Surrogate-model predictions for materials that may not exist (not first-principles results)

aluminum antimonide (110) contacted by tungsten digermanide was studied in ML-DFT (r2SCAN), where its interface energy equals 1.19 J/m².

germanium(110) contacted by scandium dodecaboride was studied in ML-DFT (r2SCAN), where its interface energy equals 1.44 J/m².

silicon(111) contacted by VNi3, with Y segregated at the interface was studied in ML-DFT (r2SCAN), where its interface energy equals -0.40 J/m².

InGaAs2(110) contacted by indium bismuthide was studied in ML-DFT (r2SCAN), where its interface energy equals 0.44 J/m².

Within ML-DFT (r2SCAN), Hf5Ga3 on Si(001) is found to have an interface energy of 0.24 J/m².

Within ML-DFT (r2SCAN), indium phosphide (100) contacted by La3S4 is found to have an interface energy of 0.45 J/m².

beryllium telluride (110) contacted by La3Te4 was studied in ML-DFT (r2SCAN), where its interface energy equals 0.19 J/m².

aluminum nitride (0001) contacted by SrVO3 was studied in ML-DFT (r2SCAN), where its interface energy equals -1.84 J/m².

YIr on O-terminated diamond(110) was studied in ML-DFT (r2SCAN), where its interface energy equals -2.74 J/m².

Within ML-DFT (r2SCAN), InGaP2(001) contacted by Ta5As4 is found to have an interface energy of 0.81 J/m².

Within ML-DFT (r2SCAN), Ca on AlGaN2(000-1) is found to have an interface energy of -0.05 J/m².

diamond(110) contacted by ZrRh3 was studied in ML-DFT (r2SCAN), where its interface energy equals 3.96 J/m².

AlGaN2(0001) contacted by zinc was studied in ML-DFT (r2SCAN), where its interface energy equals 1.08 J/m².

Within ML-DFT (r2SCAN), Ti2Cu3 on Ge(001) is found to have an interface energy of -0.27 J/m².

gallium arsenide (100) contacted by HfGa2 was studied in ML-DFT (r2SCAN), where its interface energy equals 0.79 J/m².

Within ML-DFT (r2SCAN), In2AsP(110) contacted by TaNi3 is found to have an interface energy of 0.87 J/m².

Within ML-DFT (r2SCAN), YCu5 on Si(001) is found to have an interface energy of 0.36 J/m².

CdZnTe2(110) contacted by ScIr was studied in ML-DFT (r2SCAN), where its interface energy equals 0.51 J/m².

Ga2AsP(001) contacted by molybdenum disilicide was studied in ML-DFT (r2SCAN), where its interface energy equals 1.93 J/m².

Hf2Si on GaN(10-10) was studied in ML-DFT (r2SCAN), where its interface energy equals -0.18 J/m².

Within ML-DFT (r2SCAN), MgAg on AlN(0001) is found to have an interface energy of 1.73 J/m².

β-Ga2O3(-201) contacted by niobium disilicide was studied in ML-DFT (r2SCAN), where its interface energy equals 0.22 J/m².

Within ML-DFT (r2SCAN), AlGaN2(10-10) contacted by tungsten digermanide is found to have an interface energy of 2.04 J/m².

Within ML-DFT (r2SCAN), β-Ga2O3(-201) contacted by PdSn4 is found to have an interface energy of 1.00 J/m².